Estimated by a model fitted to DFT

Crystal & Space group & System & Functional & Pair binding energy (EF at the CBM, > 0 is attractive) [eV] \\
\hline
Hf1 O2 & Pca21 & magnesium substitutional on hafnium complexed with interstitial vanadium & ML-estimated HSE06 & -0.6 \\
4H-SiC & P63mc & Bi on C's site next to S on C's site & ML-estimated HSE06 & 0.38 \\